Surrogate-model predictions

- m-HfO2, potassium–phosphorus defect pair (K_i–P_O): surrogate hybrid DFT (HSE06) (remark: shallow levels aren't counted) transition level (2+/0) above E_v 2.28 eV
- 4H-SiC, oxygen–fluorine defect pair (O_i–F_Si): ML-estimated hybrid DFT (HSE06) (remark: shallow levels aren't counted) donor level (1+/0) above E_v 1.78 eV